crystal  symmetry  functional  remark  result
Ba2 Cd2 Sb2 Se1  I4/mmm, #139  ML-r²SCAN+rVV10  -  energy of formation -1.09 eV per atom
amorphous Te-In-Ge (21 at.% In and 18 at.% Ge, balance Te)  -  ML-r²SCAN+rVV10  a learned potential made the glass  Young's modulus 25.4 GPa
Ca4 Ga6 O13  Iba2, #45  ML-HSE06 with spin-orbit coupling where it matters, over all directions  -  mean electron mass 0.39 electron masses
In7 Mg4 Zn1  P-3m1, #164  ML-r2SCAN  -  energy of formation -0.06 eV per atom